Estimates, from a fitted model

Columns: ML-estimated band gap [eV]; ML-estimated static dielectric constant ε_s
Cu₂ZnSn₀.₈₄Ge₀.₁₆S₄ is 1.56 10.6
FeAgAs₀.₁₆P₁.₈₄O₇ is 2.15 10.4
SrYb2Hf3O10 is 3.93 22.3
SbAsSBrCl₃ is 2.63 18.9
BaCoSF (space group P4/nmm) is 1.30 13.9
Ca4Al6Si2O17 is 6.96 9.9
Ag₂GeP₂ (space group I-42d, no. 122) is 0.91 17.3
LaSr₆BrO₇ is 4.86 14.2
InP₀.₉₇Sb₀.₀₃ is 1.28 12.9
Ca0.1Pb0.9Se is 0.42 210
Na₂Al₂SnS₆ (space group Cc, no. 9) is 2.98 8.3
Cu₂ZnSn₀.₅₄Ge₀.₄₆S₄ is 1.73 10.2
SrSN2O is 3.95 8.1
Eu₀.₉₉Sr₀.₀₁H₂ is 1.82 12.3
Zn2InCoSe4 is 1.59 10.9
Ba2Sr2B4O10 is 5.45 8.8